ML estimates.

We ran ML-HSE06 on the Te_Hg defect in ordered Hg0.5Zn0.5S [Pmn2_1] (remark: further charges may be stable) and found that its charge-state transition level (+/0) referenced to the VBM is 0.71 eV.